| compound | symmetry | case | method | E_vac − E_VBM [eV] |
|---|---|---|---|---|
| Ca2CuWO6 | I4/m | (120) surface, from the bulk band edges | ML-HSE06 | 6.62 |
| Cu₂P₂O₇ | P2₁/m | (10-2) slab, from the bulk band edges | ML-HSE06 | 8.76 |